Compound  Method  Interfacial energy per unit area (γ_int) [J m-2]
PdCu3 on AlSb(110)  ML-r²SCAN  0.23
Pt7Cu on 6H-SiC(0001)  ML-r²SCAN  -0.77
NiGa/CdSe(0001) stack  ML-r²SCAN  0.84
YB12/BAs(001) stack  ML-r²SCAN  1.73
TiCu2Al/Ge(111) stack  ML-r²SCAN  0.76
HfCo2/H-terminated diamond(100) stack  ML-r²SCAN  2.67
WB/H-terminated diamond(111) stack  ML-r²SCAN  1.74
HfPt3/AlSb(001) stack  ML-r²SCAN  0.49